Predictions of a model fitted to DFT.

Calculations on RbSn2 [Fd-3m] with ML-r²SCAN+rVV10 yield a K0 of 31.2 GPa.
With ML-r2SCAN meta-GGA, we obtain for TiAl2Zn6Ni4Pt5 [P-1] a free-carrier plasma frequency of 3.79 eV.
Calculations on a neutral missing boron atom (VB) in Ti26Ta2Mo4C19B13 [P-3m1] (B-rich) with ML-r2SCAN meta-GGA yield a formation enthalpy of 1.43 eV.
With ML-r2SCAN meta-GGA, we obtain for Sr2Ni3ZnGe4 [P-3m1] a K0 of 86 GPa.
Calculations on the Rh(001)–BAs(110) (zinc blende structure) interface with ML-r²SCAN+rVV10 (remark: this method failed a lab check) yield an interface separation energy of 3.42 J m⁻².
Calculations on Mg2AsO [P4/nmm] with ML-r2SCAN meta-GGA yield a formation energy from the elements of -1.62 eV/atom.
With ML-r2SCAN meta-GGA, we obtain for Mg on 3C-SiC(110) an areal energy density of the interface of 1.70 J m⁻².
With ML-r²SCAN+rVV10, we obtain for BaGd6TeS4 [P2/m] a shear modulus of 36.3 GPa.
Calculations on the β-Al1.5In0.5O3/β-Al0.25In0.25Ga1.5O3 interface on β-Ga2O3(010) with an ML model of a dielectric-dependent hybrid+SOC (remark: this method failed a lab check) yield a barrier height for electrons going from β-Al1.5In0.5O3 to β-Al0.25In0.25Ga1.5O3 of -0.82 eV.
With ML-r²SCAN+rVV10, we obtain for La2O3-doped PbO glass (15.6 mol% La2O3) (remark: a learned potential made the glass) a formation energy E_f of -1.89 eV/atom.
With ML-r²SCAN+rVV10, we obtain for Nb55S9Sb11Y25 glass (remark: a learned potential made the glass) a formation energy E_f of -0.34 eV/atom.
Calculations on F-43m ScNiSb(110) on F-43m YNiSb(110) with ML-r²SCAN+rVV10 with HSE06 band edges yield a barrier height for holes going from ScNiSb to YNiSb of 0.16 eV.
Calculations on monolayer WSe2 on Cu(100) with ML-r²SCAN+rVV10 yield a Wad (unrelaxed) of 0.86 J m⁻².
With ML-r2SCAN meta-GGA, we obtain for Ca3Mn2O6 [I4/mmm] a shear modulus of 72 GPa.
With ML-r2SCAN meta-GGA, we obtain for the (107) facet of CdSc2O2 [I4/mmm] a work function φ of 3.23 eV.
With ML-r²SCAN+rVV10, we obtain for P2O5/Al2O3-doped GeO2 glass (8.6 mol% P2O5 and 6.3 mol% Al2O3) (remark: a learned potential made the glass) a Young's modulus E of 50.1 GPa.